Formula; Symmetry; Case; Functional; Remark; Result
Ta3Co on top of a-ZrO2; -; -; ML-r2SCAN meta-GGA; a learned potential made the glass; work of adhesion W_ad for rigid separation 3.6 J/m²
Rh2Ge3Se3; R-3; O_Se, growth conditions giving the lowest defect formation energy; ML-r2SCAN with HSE06 band edges; further charges may be stable; formation energy (E_F = E_g/2) 1.7 eV
BaCaO2; C2; -; ML-r2SCAN meta-GGA; -; predicted bandgap 3.0 eV
LiAlV2O4; P2/m; -; ML-HSE06 hybrid DFT; -; enthalpy of formation -2.6 eV/atom
1L-SnS in contact with TiC(100); -; -; ML-r2SCAN+rVV10 with HSE06 band edges; this method failed a lab check; n-type Schottky barrier 1.4 eV
tetrafluorosilane; F-43m; -; ML-G0W0 with spin-orbit coupling; -; predicted bandgap 11.3 eV
yttrium oxytungstate; P212121; -; ML-r2SCAN, quasi-harmonic to first order; -; α_V/3 at room temperature (r2SCAN) 7 10⁻⁶/K
BiAl0.75Sc0.25O3/KNbO3 on KTaO3(001); -; -; an ML model of a dielectric-dependent hybrid + spin-orbit coupling; this method failed a lab check; valence band offset E_v(BiAl0.75Sc0.25O3) − E_v(KNbO3) 0.5 eV